We used a machine-learned model to estimate what the named method would give for every value below; these are not calculations or measurements. Some random noise has been added.

Note that the ML-estimated HSE06 binding energy (neutral pair relative to its separate neutral parts, positive if bound) for rutile TiO2 containing substitutional Ba on the Ti site and interstitial Mn as nearest neighbours is about 4.1 eV.
For reference, the ML-estimated HSE06 pairwise binding energy for the nearest-neighbour pair of Li substituting for In and Ba on the In sublattice in zinc-blende InP (remark: all defects neutral) is 0.8 eV.
Property: binding energy; system: GaSb with Li at an interstitial site sitting right next to substitutional N on the Sb site (remark: all defects neutral); ML-estimated HSE06 value: 0.76 eV.
Turning to the V_Ga defect and Ti substituting for Ga on neighbouring sites in β-Ga2O3, the ML-estimated HSE06 binding energy (neutral pair relative to its separate neutral parts, positive if bound) amounts to 3.6 eV.
For a pair of adjacent defects in AlN (P63mc) comprising Bi substituting for Al and the Sb_N substitutional defect (remark: all defects neutral), the pairwise binding energy expected from ML-estimated HSE06 is 1.3 eV.
Our ML-estimated HSE06 estimate of the pairwise binding energy for the 1NN complex of Na substituting for Ge with a single W interstitial in rutile GeO2 (remark: all defects neutral) is about 9.3 eV.
As for La substituting for Mo as a nearest neighbour of one Zn atom in place of a host Mo atom in bulk 2H-MoS2, the pair binding energy (neutral charge states, negative if unbound) with ML-estimated HSE06 comes out at 0.50 eV.
Note that the ML-estimated HSE06 neutral complex binding energy for an interstitial Cr atom adjacent to N on the O sublattice in Sc2O3 (Ia-3) is 3.6 eV.
As for substitutional vanadium on the Hf site as a nearest neighbour of the V_O defect in monoclinic HfO2, the defect binding energy (pair and separate parts all uncharged, positive means bound) with ML-estimated HSE06 comes out at about 0.7 eV.
The ML-estimated HSE06 number for the defect binding energy (pair and separate parts all uncharged, positive means bound) of the 1NN complex of Ni occupying one Ga site with a single O interstitial in zinc-blende GaP is 0.6 eV.
In the ML-estimated HSE06 description of the nearest-neighbour configuration of substitutional O on the C site and an interstitial Mo atom in SiC (P63mc), the binding energy (drop in energy from two distant neutral defects to one neutral pair) is 2.2 eV.
ML-estimated HSE06 predicts the binding energy (drop in energy from two distant neutral defects to one neutral pair) for one O atom in an interstitial position and Co at an interstitial site in adjacent positions in the tetragonal SrTiO3 lattice to be 2.7 eV.
Result for Nb on the Sr sublattice next to a single La atom replacing Sr in tetragonal SrTiO3, ML-estimated HSE06 level, pair dissociation energy (energy needed to split the neutral pair into isolated neutral defects): 0.20 eV.
Estimated neutral binding energy (referenced to the two isolated neutral defects, positive if pairing is favoured) for the Fe interstitial adjacent to a single P atom replacing O in SrTiO3 (I4/mcm) (ML-estimated HSE06): about 3.2 eV.
Turning to the nearest-neighbour configuration of the Cu interstitial and a single Al interstitial in bixbyite Y2O3, the ML-estimated HSE06 neutral binding energy (referenced to the two isolated neutral defects, positive if pairing is favoured) amounts to 0.8 eV.
Turning to P substituting for C next to Ge on the Si sublattice in SiC (P63mc), the ML-estimated HSE06 pair binding strength (energy by which the neutral pair lies below its separate neutral constituents) amounts to 0.93 eV.
As for the nearest-neighbour configuration of As occupying one O site and Mn on the Ce sublattice in CeO2 (Fm-3m), the pairing energy (isolated neutral defects minus neutral pair, positive if bound) with ML-estimated HSE06 comes out at about 4.1 eV.
Method: ML-estimated HSE06; property: pair dissociation energy (energy needed to split the neutral pair into isolated neutral defects); structure: a vacancy left by a missing Al atom directly beside a single Na interstitial in α-Al2O3; value: 9.20 eV.
